Machine-learning estimates, not calculations

compound	symmetry	case	theory	remark	result
diamond cubic Si	Fd-3m	Mn interstitial beside an extra, interstitial Cl atom	ML-predicted HSE06	shallow levels aren't counted	charge transition level (+2/+1) below the conduction band minimum 0.63 eV
ZrO2	P42/nmc	Ti migration by the interstitial mechanism, tetragonal, charge +3	ML-estimated r2SCAN	-	migration barrier 2.2 eV
hexagonal La2O3	-	Cl atom occupying an O site beside substitutional C on the La sublattice	ML-estimated HSE06	-	energy released by the reaction C_La(-5) + Cl_O(+1) → C_La–Cl_O(-4) 2.35 eV
zinc-blende GaAs	-	nearest-neighbour pair of Mg substituting for Ga and K at an interstitial site	surrogate HSE06	-	binding energy with pair and constituents neutral 1.77 eV
monoclinic HfO2	P21/c	Li on Hf's site next to interstitial vanadium (V, which isn't a vacancy)	surrogate HSE06	shallow levels aren't counted	E(-/2-) - E_VBM 4.18 eV
CaF2	Fm-3m	interstitial Co next to interstitial F	ML-HSE06	-	binding energy of the pair in charge state +2 1.21 eV
bulk 2H-WS2	-	Ag_W-Be_i pair	ML-predicted HSE06	shallow levels aren't counted	E(0/-1) − E_VBM 0.43 eV
cubic BAs	F-43m	As on B's site next to interstitial Cr	surrogate HSE06	-	association energy for As_B(0) + Cr_i(0) → As_B–Cr_i(0) 0.88 eV
diamond (C)	-	substitutional Hf on the C site directly beside Sn substituting for C	ML-predicted HSE06	shallow levels aren't counted	0/-2 thermodynamic level (from VBM) 5.27 eV
rock-salt MgO	-	nearest-neighbour configuration of an extra Mn atom between lattice sites and the S_O substitutional defect	ML-predicted HSE06	shallow levels aren't counted	ε(+4/+3) above the valence band maximum 0.89 eV
β-Si3N4	P63/m	Ga-on-Si substitution paired with Be on the Si sublattice at nearest-neighbour distance	ML-HSE06	shallow levels aren't counted	+1/0 ionization level above the VBM 0.04 eV
wurtzite ZnO	P63mc	Sn_Zn-K_i complex	surrogate HSE06	shallow levels aren't counted	ε(+3/+2) above the valence band maximum 1.93 eV
rutile GeO2	-	Na atom occupying a Ge site paired with substitutional Zn on the Ge sublattice	estimated HSE06	shallow levels aren't counted	charge transition level (-4/-5) below the conduction band minimum 0.9 eV
θ-Al2O3	-	Ca on Al's site next to a vacancy of Al	ML-HSE06	shallow levels aren't counted	-3/-4 charge-state transition energy above the VBM 3.03 eV
HfSiO4	I41/amd	Mg on Hf's site next to Re on Hf's site	estimated HSE06	shallow levels aren't counted	transition level for 0/-1 relative to the VBM 3.1 eV
zinc-blende GaP	F-43m	Sn_Ga-Te_P pair	estimated HSE06	-	binding energy (positive if they attract) (between neutral defects) -0.24 eV
3C-SiC	F-43m	Be on the Si site next to Te substituting for C	ML-predicted HSE06	-	binding energy (positive if they attract) (between neutral defects) 6.1 eV
TiO2	-	interstitial Mn carrying total charge +2, rutile	ML-r2SCAN	-	migration barrier 1.03 eV
2H-MoS2	P63/mmc	Mg occupying one Mo site directly beside W occupying one Mo site	ML-estimated HSE06	-	E_B (neutral) 0.03 eV
litharge-type SnO	-	nearest-neighbour pair of a single Si atom replacing Sn and one In atom in place of a host Sn atom	surrogate HSE06	-	binding energy at E_F = mid-gap 0.07 eV
HfZrO4	Pc	diffusing Re interstitials [+1], ordered ferroelectric	ML-r2SCAN	-	hopping barrier for long-range diffusion 2.37 eV
bixbyite In2O3	-	W-on-In substitution directly beside the Hf_In substitutional defect	surrogate HSE06	shallow levels aren't counted	+4/+3 charge-state transition energy above the VBM 2.22 eV
wurtzite GaN	P63mc	carbon atom occupying a nitrogen site paired with nickel in place of one gallium atom	ML-predicted HSE06	shallow levels aren't counted	-1/-2 thermodynamic level (from VBM) 2.1 eV
GaSb	F-43m	interstitial Re diffusion, zinc-blende, charge +3	ML-predicted r2SCAN	-	migration barrier 1.28 eV
InGaZnO4	P2/m	Re on Zn's site next to interstitial O, an ordered alloy	ML-estimated HSE06	shallow levels aren't counted	transition level above valence band (+2/+1) 1.78 eV
beta-Ga2O3	C2/m	F substituting for O paired with a Ni atom at an interstitial site	estimated HSE06	-	binding energy, neutral complex from neutral partners 0.21 eV
rhombohedral LaAlO3	-	interstitial Mo atom [0]	estimated r2SCAN	-	long-range migration barrier 1.91 eV
alpha-quartz SiO2	P3221	nearest-neighbor pair of a N_O substitution and substitutional Al on the Si sublattice	ML-estimated HSE06	-	binding energy with pair and constituents neutral 1.55 eV
Y3Al5O12	-	As interstitial, q = -1, garnet	estimated r2SCAN	-	migration barrier 0.72 eV
wurtzite AlN	-	Mg substituting for Al next to a K interstitial	ML-HSE06	-	binding energy of the +1 complex 0.38 eV
zinc-blende ZnS	-	one Ge atom in place of a host Zn atom and the Mg_Zn substitutional defect on neighbouring sites	ML-estimated HSE06	shallow levels aren't counted	ε(+2/0) above the valence band maximum 1.73 eV
Y$_{2}$O$_{3}$	#206	vanadium interstitial migration, bixbyite, charge state +1	ML-estimated r2SCAN	-	migration barrier 1.75 eV